To the reader: each result here is what a machine-learned model estimates the named functional would give, not a calculation or measurement. Some random noise has been added.

Q: What is the ML-HSE06 defect-defect binding energy for one C atom in place of a host O atom next to Na at a site normally held by La in hexagonal La2O3 (remark: all defects neutral)? A: 1.7 eV.
The pair binding energy for Br occupying one S site paired with vanadium at an interstitial site at nearest-neighbour distance in zinc-blende ZnS (remark: all defects neutral), according to ML-HSE06, is 0.8 eV.
In the ML-HSE06 description of a pair of adjacent defects in C (Fd-3m) comprising one vanadium atom in an interstitial position and Co on the C sublattice, the binding energy (cost of moving the two defects far apart, all species neutral) is 4.45 eV.
Within ML-HSE06, the binding energy (neutral pair relative to its separate neutral parts, positive if bound) for the nearest-neighbour configuration of interstitial Cl and an interstitial Pd atom in WS2 (P63/mmc) comes to about 0.7 eV.
We consider the first-neighbour pair formed by one S atom in place of a host O atom and substitutional P on the O site in litharge-type SnO, for which the ML-HSE06 pair binding energy (energy of the isolated neutral defects minus that of the neutral pair) is 0.2 eV.
If you need the defect-pair binding energy (all species neutral, positive for attraction) for a single Hf interstitial adjacent to Cl at a site normally held by O in θ-Al2O3, ML-HSE06 gives -1.4 eV.
With exchange and correlation described by ML-HSE06, the binding energy (cost of moving the two defects far apart, all species neutral) for Sb at a site normally held by Ga as a nearest neighbour of the Se_As substitutional defect in InGaAs2 (P-4m2) is about 0.72 eV.
The ML-HSE06 number for the pair binding energy (energy of the isolated neutral defects minus that of the neutral pair) of a single Bi atom replacing O adjacent to a single vanadium atom replacing Sn in SnO (P4/nmm) is 0.69 eV.
Method: ML-HSE06; property: binding energy (separated minus paired, all defects neutral); structure: the nearest-neighbour pair of the As_S substitutional defect and H substituting for S in bulk 2H-MoS2; value: 0.51 eV.
We consider C (Fd-3m) containing a single Te atom replacing C and Y at a site normally held by C as nearest neighbours, for which the ML-HSE06 binding energy (neutral pair relative to its separate neutral parts, positive if bound) is 4.03 eV.
Entry for a complex of Se substituting for S and Al substituting for Mo at nearest-neighbour separation in bulk 2H-MoS2: ML-HSE06 binding energy (drop in energy from two distant neutral defects to one neutral pair) = 0.0 eV.
ML-HSE06 puts the neutral binding energy (referenced to the two isolated neutral defects, positive if pairing is favoured) for Ba at a site normally held by Si and Br substituting for N on neighbouring sites in β-Si3N4 at 7.6 eV.
When the Be-on-Ge substitution and the Mn interstitial on neighbouring sites in GeO2 (P3121) is treated with ML-HSE06, the neutral-pair binding energy (positive when the pair is more stable than its separate neutral parts) is about 7.0 eV.
According to ML-HSE06, the neutral-pair binding energy for a single H atom replacing Sb next to C at a site normally held by Sb in GaSb equals 0.90 eV.
According to ML-HSE06, the binding energy (drop in energy from two distant neutral defects to one neutral pair) for the nearest-neighbour configuration of interstitial W and one O atom in place of a host As atom in BAs (F-43m) equals about 3.3 eV.
The table lists the ML-HSE06 complex binding energy (sum of the two neutral formation energies minus that of the neutral pair) for the O_i defect with the Cl_O substitutional defect as its nearest neighbour in quartz-type GeO2 as about 2.51 eV.
At the ML-HSE06 level, the neutral-pair binding energy for a complex of the S monovacancy and Si substituting for Mo at nearest-neighbour separation in MoS2 (P63/mmc) is 2.40 eV.
